Estimated by a model fitted to DFT

| crystal | symmetry | case | method | remark | result |
|---|---|---|---|---|---|
| alpha-aluminium oxide | - | nearest-neighbor Fe_i–Si_Al pair | estimated HSE | shallow levels aren't counted | (3+/4+) level relative to the valence band maximum 1.05 eV |
| baddeleyite (zirconium oxide) | - | nearest-neighbor O_i–Ca_Zr pair | ML-estimated HSE | shallow levels aren't counted | (2−/0) level relative to the valence band maximum 1.7 eV |
| HfSiO4 | I41/amd | F on O's site next to Mg on Si's site | ML-estimated HSE | shallow levels aren't counted | (−/0) level relative to the valence band maximum 1.19 eV |
| monoclinic hafnium dioxide | P21/c, #14 | W_i diffusion, neutral charge state | surrogate r²SCAN | - | migration barrier 2.89 eV |
| C | Fd-3m | Be on C's site next to Ga on C's site | ML-HSE | shallow levels aren't counted | (2−/−) level relative to the valence band maximum 4.91 eV |
| tetragonal stannous oxide | P4/nmm, #129 | Ge_i diffusion, 2+ charge state | estimated HSE | - | migration barrier 1.01 eV |
| hexagonal lanthanum(III) oxide | - | nearest-neighbor Zr_La–Sb_La pair | estimated HSE | - | binding energy of the complex for Sb_La (q = +2) + Zr_La (q = +1) -> (Sb_La-Zr_La) (q = +3) (positive if bound) 0.25 eV |
| 2H-WSe2 | P63/mmc | Sb on W's site next to Sn on W's site | ML-predicted HSE | shallow levels aren't counted | (3−/2−) level relative to the valence band maximum 1.11 eV |
| IGZO | P2/m, #10 | nearest-neighbor V_In–Zr_Zn pair, alloy in an ordered configuration | surrogate HSE | - | binding energy of the complex for neutral pair from neutral constituents (positive if bound) 4.88 eV |
| β-gallia | - | nearest-neighbor Ni_i–Ta_Ga pair | estimated HSE | - | binding energy of the complex for Ta_Ga (q = +2) + Ni_i (q = +1) -> (Ta_Ga-Ni_i) (q = +3) (positive if bound) -0.96 eV |
| disilicon dinitride oxide | Cmc21, #36 | nearest-neighbor Te_N–P_Si pair | ML-predicted HSE | - | binding energy of the complex for P_Si (q = +1) + Te_N (q = +1) -> (P_Si-Te_N) (q = +2) (positive if bound) -0.62 eV |
| diamond cubic silicon | Fd-3m, #227 | nearest-neighbor Cl_i–C_i pair | ML-estimated HSE | shallow levels aren't counted | (0/+) level relative to the valence band maximum 0.46 eV |
| 4H-silicon carbide | - | nearest-neighbor Se_C–F_Si pair | estimated HSE | - | binding energy of the complex for F_Si (q = 0) + Se_C (q = +2) -> (F_Si-Se_C) (q = +2) (positive if bound) 2.17 eV |
| beta-silicon nitride | - | nearest-neighbor Li_Si–Hf_Si pair | ML-HSE | shallow levels aren't counted | (−/0) level relative to the valence band maximum 0.83 eV |
| quartz (silicon dioxide) | P3221, #154 | nearest-neighbor Fe_i–Mg_Si pair | surrogate HSE | - | binding energy of the complex for Mg_Si (q = -2) + Fe_i (q = +1) -> (Mg_Si-Fe_i) (q = -1) (positive if bound) 3.06 eV |
| SnO2 | P42/mnm | W migration by the interstitial mechanism, rutile, charge +1 | ML-predicted HSE | - | migration barrier 1.3 eV |